Neural-network predictions for real and hypothetical materials (not simulated directly)

rhombohedral AgYGe in R3̄ | ML-r2SCAN | plasma frequency: 1.02 eV
cubic InAgCu₄ in F4̄3m | ML-r2SCAN | plasma frequency: 7.06 eV
rhombohedral Sr₅Sc₃As₈ in R3̄m | ML-r2SCAN | plasma frequency: 2.73 eV
orthorhombic BiPbTe₂ in C222₁ | ML-r2SCAN | plasma frequency: 4.42 eV